Learned estimates of DFT results for materials that may not exist.

AlV<sub>3</sub>Sb<sub>2</sub>PdO<sub>13</sub> [P2<sub>1</sub>]
functional: ML-r2SCAN+U+rVV10
shear modulus: 62 GPa

junction between SrZrO<sub>3</sub> and KNbO<sub>3</sub>, coherently strained to (001)-oriented Ba<sub>0.5</sub>Sr<sub>0.5</sub>Hf<sub>0.75</sub>Ti<sub>0.25</sub>O<sub>3</sub>
functional: an ML model of a dielectric-dependent hybrid+SOC
remark: this method failed a lab check
electron barrier from the first layer into the second: -2.49 eV

Cu3TaTe4 [Fmm2], (100) surface
functional: an ML model of the study of adsorption in HSE06+D4 (starting from r2SCAN's structures)
adsorption energy of CO by HSE06+D4: -1.09 eV

amorphous Al-Si-O-N (cation ratio Al:Si = 62:38, N/(N+O) = 0.27)
functional: ML-DFT (r2SCAN)
remark: a learned potential made the glass
formation energy: -2.47 eV/atom

a-Al<sub>2</sub>O<sub>3</sub> with a crystalline HfTaC<sub>2</sub> overlayer, with 7 interfacial O atoms per nm²
functional: ML-DFT (r2SCAN)
remark: a learned potential made the glass; this method failed a lab check
effective work function: 4.13 eV

a-HfO<sub>2</sub> with a largely disordered LaMo overlayer
functional: ML-DFT (r2SCAN)
remark: a learned potential made the glass
unrelaxed work of separation: 3.43 J/m²

Mg3Hg2S5 [I-4m2]
functional: ML-r2SCAN+rVV10
hole mass: 1.12 m_e

LaZn<sub>5</sub>(10-10)/cubic SrZrO<sub>3</sub>(110)
functional: ML-r2SCAN+rVV10 with HSE06 band edges
remark: this method failed a lab check
electron barrier: 0.70 eV